Surrogate-model predictions

We ran ML-predicted HSE06 on substitutional Zn on the Zr sublattice diffusing with a Zr vacancy carrying total charge -6 in ZrO2 (space group P21/c) (monoclinic) and found that its long-range migration barrier is 2.15 eV.

When the As_O-V_O pair, q = +1 in TiO2 (anatase) is calculated with ML-estimated HSE06, the activation energy for migration is 2.19 eV.

When N migration by the interstitial mechanism in BAs (space group F-43m) (zinc-blende, charge 0) is calculated with ML-predicted r2SCAN, the kinetic barrier to long-range diffusion is 1.52 eV.

When Al migration by the interstitial mechanism in InP (space group F-43m) (zinc-blende, charge +1) is calculated with ML-estimated r2SCAN, the activation energy for migration is 1.25 eV.

When migration of interstitial Te in MgO (space group Fm-3m) (rock-salt, charge +2) is calculated with estimated r2SCAN, the migration barrier is 1.63 eV.

We ran surrogate r2SCAN on Se in interstitial configuration with charge 0 in SiGe, ordered as zinc blende (the real alloy is random) and found that its migration barrier is 1.44 eV.

When interstitially diffusing As [+1] in ZnS (zinc-blende) is calculated with ML-r2SCAN, the migration enthalpy is 0.78 eV.

When Ni_int with charge +1 in SiC (space group F-43m) (3C) is calculated with ML-estimated r2SCAN, the migration barrier is 1.66 eV.

When the interstitial As atom in charge state -1 in YOF (space group R-3m) (rhombohedral) is calculated with ML-r2SCAN, the rate-limiting migration barrier is 1.19 eV.

We ran surrogate HSE06 on ruthenium migration by the vacancy mechanism in C (space group Fd-3m) (diamond-cubic, on C's site, paired with a vacancy of C, charge 0) and found that its hopping barrier for long-range diffusion is 8.17 eV.

When the interstitial As atom carrying total charge +1 in HfO2 (polar orthorhombic) is calculated with surrogate HSE06, the rate-limiting migration barrier is 1.48 eV.